These calculated values have been blurred a little, so none is exact.

In the case of a Cu–vacancy defect pair (Cu$_{Zn}$–V$_{O}$) in zinc(II) oxide (ZnO), the association energy for neutral pair from neutral constituents (positive if bound) from approximate HSE06 is about 0.56 eV.
The approximate HSE06 prediction for the metastable trap level E$_t$ − E$_v$ (0/−1) of Mg on B's site next to Mg on B's site in h-BN (P63/mmc) (remark: Mg_B–Mg_B can rearrange into a lower defect) is 3.09 eV.
Based on approximate r2SCAN, the migration barrier for 3D diffusion for diffusion of B-site Zn via B vacancies in boron nitride (BN) (F$\bar{4}$3m, #216, zinc-blende, q = -4) (remark: The guest and the vacancy have formal charges of one sign, so they may repel, and be kept together only by the definition) is estimated at 2.93 eV.
For a system consisting of an AlSb/In$_{0.3125}$Al$_{0.25}$Ga$_{0.4375}$As$_{0.125}$Sb$_{0.875}$ heterostructure, (001) orientation, at the in-plane lattice constant of AlAs$_{0.125}$Sb$_{0.875}$, the approximate HSE06 with spin–orbit coupling electron barrier from AlSb into In$_{0.3125}$Al$_{0.25}$Ga$_{0.4375}$As$_{0.125}$Sb$_{0.875}$ is about -0.33 eV.
In this work, the metastable trap depth E$_c$ − E$_t$ (+1/0) for a H–O defect pair (H$_{i}$–O$_{i}$) in baddeleyite-type hafnium dioxide at the approximate HSE06 level is about 2.88 eV.
The value we adopt for the approximate HSE06 association energy for neutral pair from neutral constituents (positive if bound) of B on Si's site next to Ge on Si's site in α-quartz SiO2 (P3221) is 0.78 eV.
Next is diffusion of O-site C via O vacancies in zirconium orthosilicate (ZrSiO$_4$) (I4$_1$/amd, #141, zircon-type, q = -2), where approximate r2SCAN puts the highest solute-jump saddle-point energy E$_{sp}$ at 3.57 eV.
Modelling N substituting for Si at the interface between GaP and the Si(001) substrate (1.69×10¹⁴/cm²) (remark: another sort of site lies lower) with approximate HSE06, one finds that the impurity energy at the interface relative to the Si interior is -0.49 eV.
